ML-HSE06 predicts that AlAsSZn in Cc has a predicted energy band gap of 2.59 eV.
ML-r2SCAN gives HLaO3Si in P-62c a static dielectric constant of 12.6.